These notes report only estimates from a machine-learned model of what the named methods would give, not calculations or measurements. Some random noise has been added.

In the ML-r²SCAN description of Cu(001) on SiC(11-20) (4H type) with 1.3e15 S atoms per square centimetre between them (remark: not checked against measurements), the relaxed separation energy per unit area is 1.4 J m⁻².
We report the ML-r²SCAN work of adhesion (energy per area to part the interface into relaxed surfaces, leaving the impurity where the energy is lower) for the Ni(111)/rock salt-structured ZrN(110) boundary decorated with 2.3e14 atoms/cm² of C (remark: not checked against measurements) as 3.5 J m⁻².
With exchange and correlation described by ML-r2SCAN+rVV10, the work of separation for the Tl(0001)/HfO₂(210) (polar orthorhombic hafnia type) interface after the addition of F at 9.6 atoms per nm² (remark: this method failed a lab check: a work of adhesion's change between two substrates) is about 1.5 J m⁻².
What does ML-r²SCAN give for the relaxed adhesion energy (work per area to split the interface, minimized over which surface keeps the impurity) of Cu(001) in contact with rock salt-structured ZrN(001) across an interface containing 8.4 atoms/nm² of C (remark: not checked against measurements)? about 1.1 J m⁻².
For NiAl(110) bonded to fluorite-structured CoSi₂(110) with a sheet density of 8.4e14 Cl atoms per cm² in between (remark: not checked against measurements), ML-r²SCAN gives the interfacial work of separation as 0.2 J m⁻².
Note that the ML-r²SCAN work of separation after relaxation for the In(101)/HfO₂(100) (polar orthorhombic hafnia type) interface after the addition of C at a dose of 2.6e14 cm^-2 (remark: not checked against measurements) is about 0.28 J m⁻².
ML-r2SCAN+rVV10 puts the relaxed separation work (lower of the values for leaving the impurity on the film or on the substrate) for an interface holding H at an areal density of 2.6 nm^-2 between Rh(111) and Al₂O₃(0001) (corundum type) (remark: this method failed a lab check: a work of adhesion's change between two substrates) at about 1.2 J m⁻².
The table lists the ML-r²SCAN film-substrate work of separation (including relaxation, with the impurity remaining on the surface where it is more stable) for Pd(001)/rutile-structured IrO₂(110) with a sheet density of 8.0e14 P atoms per cm² between film and substrate (remark: not checked against measurements) as about 2.0 J m⁻².
The value we adopt for the ML-r2SCAN+rVV10 work of separation (relaxed separated slabs minus the joined interface, per unit area, with the impurity on its preferred side) of Ta-terminated aluminium diboride-structured TaB₂(0001) covered first with B at 6.9 atoms per nm² and then with Ag(111) (remark: this method has passed no lab check, and failed one on pairs that react) is about 3.6 J m⁻².
With exchange and correlation described by ML-r2SCAN+rVV10, the work of separation for the interface between TiN(001) and TaN(10-11) (ε-TaN type) containing an amount of F equivalent to 1/3 ML (remark: this method has passed no lab check, and failed one on pairs that react) is 1.2 J m⁻².
We consider the Al(111)/rhombohedral trifluoride-structured AlF₃(01-12) interface after the addition of F impurities at 3.5e14 cm⁻² (remark: this method failed a lab check: a work of adhesion's change between two substrates), for which the ML-r2SCAN+rVV10 work of separation after relaxation is about 1.0 J m⁻².
The ML-r2SCAN+rVV10 result for the relaxed separation work of the interface between Mo(110) and Sr-terminated orthorhombic perovskite-structured SrHfO₃(010) containing Cl at a dose of 1.1e15 cm^-2 (remark: this method failed a lab check: a work of adhesion's change between two substrates) is 1.0 J m⁻².
ML-r²SCAN predicts the relaxed separation energy per unit area for the CuAu(101)/rhombohedral oxyfluoride-structured YOF(0001) interface after the addition of S at an areal density of 7.3 nm^-2 (remark: not checked against measurements) to be 0.2 J m⁻².
What does ML-r²SCAN give for the relaxed separation work of Cu(001) on TaN-terminated ε-Fe2N-structured Ta₂N(-12-11) with 7.8 atoms/nm² of Cl where the two meet (remark: not checked against measurements)? about 0.20 J m⁻².
